These calculated values have been blurred a little, so none is exact.

The short answer is that the approximate r2SCAN+rVV10 with HSE06 band edges Schottky barrier to the valence band for monolayer GeSe on Cu(111) (remark: this method failed a lab check: a barrier's change between two contacts, against spectra) is 1.0 eV.
Approximate r²SCAN predicts the vacancy–solute binding energy (positive values indicate attraction) for vacancy-assisted diffusion of substitutional vanadium on W sites in tungsten to be about -0.02 eV.
Approximate r2SCAN (VASP, relaxed, k points: 3) | S for Si in the film (site 8, with 5 Ti and 3 Si as neighbours) at a contact of amorphous Ti0.50Si0.50 on Si, wide sample 9 | bulk-to-site segregation energy | about -2.05 eV
Entry for Sr on Hf's site next to Ta on Hf's site in HfZrO4 (Pc, an ordered alloy) (remark: the host may rearrange around Sr_Hf–Ta_Hf(+1)): approximate HSE06 metastable trap depth E_c − E_t (0/+1) = 4.54 eV.
Here the trap depth E_c − E_t (-1/0) for Ca-site Na in alpha-calcium fluoride is given by approximate HSE06 as about 7.82 eV.
The entry for N on O's site next to N on O's site in cubic Sc2O3 (Ia-3) records the approximate r²SCAN lowest energy found relative to the nearest-neighbour configuration for defects 4.48 Å apart in charge state -2 as -0.40 eV.
The approximate r2SCAN (VASP, relaxed) data give the electron injection barrier shift for Sb for Si in the film (site 2, with 4 Ti, 2 Ge and 1 Si as neighbours) at a contact of amorphous Ti0.50(Si,Ge)0.50 on Si0.5Ge0.5, sample 21 as about 0.3 eV.
We report the approximate r²SCAN energy for As-site substitution in the seventh GaAs atomic plane with respect to the main interfacial site for substitutional Se on the As site at the Al0.5Ga0.5As/GaAs(001) interface (1.56 x 10^14 cm^-2) as 0.1 eV.
For reference, the approximate HSE06 3D migration barrier for migration of the Mo interstitial in gallium(III) phosphide (q=0) (remark: If the spin changes on the way, to 4 unpaired electrons, the barrier in r2SCAN could be as low as 1.72 eV; If the spin changes on the way, to 4 unpaired electrons, the barrier in HSE06 could be as low as 1.74 eV; If the spin changes on the way, to 2 unpaired electrons, the barrier in r2SCAN in the smaller cell could be as low as 2.10 eV) is 3.1 eV.
We consider the 2D heterostructure ZrS3/HfNBr, for which the approximate r2SCAN+rVV10 with HSE06 band edges conduction band step from HfNBr to ZrS3 is about -0.87 eV.
For O-site N adjacent to the O vacancy in IGZO (P2/m, #10, ordered mixed crystal), the approximate r²SCAN binding energy of the complex (isolated defects minus complex) for N_O′ + V_O•• ⇌ (N_O–V_O)• is about 0.61 eV.
System: Te in Ta at 600 K; functional: approximate r²SCAN; free energy of grain boundary segregation: about -0.96 eV.
In approximate r²SCAN, the upper bound on the 3D migration barrier associated with vacancy-assisted diffusion of substitutional Sn on La sites in hexagonal lanthanum(III) oxide (q=-2) is about 2.18 eV.
For cubic Laves phase YPt2(100) on an olivine-type BeAl2O4(101) substrate (remark: this method failed a lab check: a barrier's change between two metals on one substrate), the Schottky barrier to the valence band at the approximate r2SCAN+rVV10 with HSE06 band edges level of theory is about 4.00 eV.
Property: segregation energy from bulk Si; system: Br as an interstitial at the interface of Ge on Si(110) (1.59×10¹⁴ per cm²) (remark: another sort of site lies lower); approximate r²SCAN value: about -0.18 eV.
